Surrogate-model predictions

P4/mmm TiAl(110) on Pnma PtGe(001) by surrogate r2SCAN+rVV10 => work of interfacial separation 3.02 J/m²
film of YGe (001) [Cmcm] on holmium (101̄1) [P6₃/mmc] by surrogate r2SCAN+rVV10 => work of interfacial separation 2.2 J/m²
film of palladium (100) [Fm3̄m] on Ti₂Se (100) [Pnnm] by surrogate r2SCAN+rVV10 => work of interfacial separation 4.24 J/m²
film of scandium digermanide (010) [Cmcm] on technetium (0001) [P6₃/mmc] by surrogate r2SCAN+rVV10 => work of interfacial separation 3.93 J/m²
film of ruthenium aluminide (100) [Pm3̄m] on trimolybdenum silicide (100) [Pm3̄n] by surrogate r2SCAN+rVV10 => work of interfacial separation 6.01 J/m²
film of terbium monotelluride (100) [Fm3̄m] on sodium (100) [Im3̄m] by surrogate r2SCAN+rVV10 => work of interfacial separation 0.59 J/m²
film of Ru₇B₃ (0001) [P6₃mc] on magnesium chloride (0001) [P3̄m1] by surrogate r2SCAN+rVV10 (remark: this method failed a lab check: work of separation) => work of interfacial separation 0.61 J/m²
Pm-3m NiAl(111) on P-6m2 TaN(10-11) by surrogate r2SCAN+rVV10 => work of interfacial separation 4.02 J/m²
film of Nb₅Te₄ (110) [I4/m] on Cu₃VS₄ (110) [P4̄3m] by surrogate r2SCAN+rVV10 (remark: this method failed a lab check: work of separation) => work of interfacial separation 0.91 J/m²
film of hafnium disilicide (021) [Cmcm] on niobium nitride (101̄0) [P6̄m2] by surrogate r2SCAN+rVV10 => work of interfacial separation 1.79 J/m²
P6/mmm NbB2(10-11) on P63/mmc Tc(10-10) by surrogate r2SCAN+rVV10 => work of interfacial separation 4.77 J/m²
film of Ti₅Si₄ (001) [P4₁2₁2] on barium zirconate (100) [Pm3̄m] by surrogate r2SCAN+rVV10 (remark: this method failed a lab check: work of separation) => work of interfacial separation 1.93 J/m²
film of molybdenum disilicide (001) [I4/mmm] on magnesium silicide (111) [Fm3̄m] by surrogate r2SCAN+rVV10 (remark: this method failed a lab check: work of separation) => work of interfacial separation 1.4 J/m²
film of lead (100) [Fm3̄m] on SRO (010) [Pnma] by surrogate r2SCAN+rVV10 => work of interfacial separation 1.37 J/m²
film of dizirconium silicide (211) [I4/mcm] on SrZnF₄ (101) [I4₁/a] by surrogate r2SCAN+rVV10 (remark: this method failed a lab check: work of separation) => work of interfacial separation 1.87 J/m²
film of Ba₃TiS₅ (001) [I4/mcm] on argon (100) [Fm3̄m] by surrogate r2SCAN+rVV10 => work of interfacial separation 0.11 J/m²
film of dysprosium dihydride (111) [Fm3̄m] on strontium nitride bromide (101̄4) [R3̄m] by surrogate r2SCAN+rVV10 (remark: this method failed a lab check: work of separation) => work of interfacial separation 0.6 J/m²
film of tantalum diboride (101̄1) [P6/mmm] on TmAu (111) [Pm3̄m] by surrogate r2SCAN+rVV10 => work of interfacial separation 2.64 J/m²
film of molybdenum diboride (101̄4) [R3̄m] on yttrium disilicide (101̄1) [P6/mmm] by surrogate r2SCAN+rVV10 => work of interfacial separation 2.42 J/m²
film of tellurium dioxide (100) [P4₁2₁2] on tellurium trioxide (011̄2) [R3̄c] by surrogate r2SCAN+rVV10 => work of interfacial separation 0.82 J/m²
film of niobium (111) [Im3̄m] on palladium (111) [Fm3̄m] by surrogate r2SCAN+rVV10 => work of interfacial separation 4.51 J/m²
film of cesium (110) [Im3̄m] on gallium fluoride (101̄4) [R3̄c] by surrogate r2SCAN+rVV10 (remark: this method failed a lab check: work of separation) => work of interfacial separation 1.38 J/m²
film of iridium oxide (100) [P4₂/mnm] on molybdenum (111) [Im3̄m] by surrogate r2SCAN+rVV10 => work of interfacial separation 4.15 J/m²
potassium (110) in contact with dimolybdenum nitride (001) by surrogate r2SCAN+rVV10 (remark: this method has passed no lab check, and failed one on pairs that react) => work of separation (WoS) 0.82 J/m²
Pa-3 PdAs2(100) on Fm-3m TbAs(100) by surrogate r2SCAN+rVV10 => work of interfacial separation 1.31 J/m²
film of niobium carbide (100) [Fm3̄m] on cadmium fluoride (110) [Fm3̄m] by surrogate r2SCAN+rVV10 (remark: this method failed a lab check: work of separation) => work of interfacial separation 1.28 J/m²
film of Ni₂In₃ (0001) [P3̄m1] on arsenic trisulfide (010) [P2₁/c] by surrogate r2SCAN+rVV10 (remark: this method failed a lab check: work of separation) => work of interfacial separation 0.5 J/m²
I4/mmm SrGa4(112) on I4/mmm Sr3Ti2O7(001) by surrogate r2SCAN+rVV10 (remark: this method failed a lab check: work of separation) => work of interfacial separation 0.7 J/m²
Zn(0001) on YF3(001) (β-YF3 structure) by surrogate r2SCAN+rVV10 (remark: this method failed a lab check: a work of adhesion's change between two substrates) => work of separation (WoS) 0.42 J/m²
film of AuSn (0001) [P6₃/mmc] on trinickel silicide (111) [Pm3̄m] by surrogate r2SCAN+rVV10 => work of interfacial separation 2.62 J/m²
film of trinickel silicide (111) [Pm3̄m] on Ti₆O (0001) [P3̄1c] by surrogate r2SCAN+rVV10 => work of interfacial separation 5.27 J/m²
Fm-3m Au(111) on Cmcm HfGe2(010) by surrogate r2SCAN+rVV10 => work of interfacial separation 2.63 J/m²